Machine-learning estimates for materials that may not exist (not first-principles results):

When Ti3Pt (P42/n) is calculated with ML-DFT (LDA), the shear modulus μ is 50 GPa.

We ran an ML model of a dielectric-dependent hybrid+SOC on the β-Al1.5Ga0.5O3/β-Al1.25In0.5Ga0.25O3 heterojunction grown on β-Ga2O3(010) (remark: this method failed a lab check) and found that its conduction-band offset (second layer minus the first layer) is -1.08 eV.

When YSb7O19 (P1) is calculated with ML-DFT-HSE06, the predicted band-gap energy is 2.85 eV.

We ran ML-r2SCAN+rVV10 on amorphous Si–C–N (81 at.% Si, 12 at.% C and 7 at.% N, mass density 2.417 g cm⁻³) (remark: a learned potential made the glass) and found that its elastic modulus is 138 GPa.